- YbBeIn (Imma): ML-DFT (r2SCAN) lowest plasmon energy 12.8 eV
- rhombohedral La3YO6 (R-3, No. 148), Cd_i: ML-r²SCAN, against HSE06's band edges depth of the defect's deepest level from the nearer band edge 1.79 eV
- RhPt6Cu (P4/mmm): ML-DFT (r2SCAN) predicted band-gap energy (incl. SOC) 0.00 eV
- rhombohedral Y4AgScS8 (R3m, No. 160): ML-r²SCAN+rVV10 and r²SCAN largest energy harvesting figure of merit e_31,f²/ε 0.20 GPa
- LaSn4Te5 (I4/m): ML-r²SCAN+rVV10 spectral position of the reflectivity minimum 443 nm
- monoclinic Ca2NbVO6 (P2_1/c, No. 14): ML-r²SCAN+U effective hole mass for density of states calculations 9.6 mₑ
- Mg4V3Co9O4 (Pmm2): ML-DFT (r2SCAN) daylight transmittance of a 10 nm film 20.9 %
- FrAc2SbTe2 (P63/mmc): ML-r²SCAN+rVV10 elastic stiffness C33 51 GPa
- rhombohedral CsCeS2 (R-3m, No. 166): ML-r²SCAN+rVV10 energy of formation including the spin-orbit interaction -2.15 eV per atom
- IrIn2Sn (Cmcm): ML-DFT (r2SCAN) root-mean-square Fermi velocity 6.69 ×10⁵ m/s
- tetragonal FeCoSbAs (I-4m2, No. 119): ML-DFT (r2SCAN) degree of transport spin polarisation 29 %
- P42/mnm RuO2(110) on P-3m1 CaMg2As2(10-11): ML-r²SCAN+rVV10 shortest nearest-neighbor distance across the interface 1.90 Å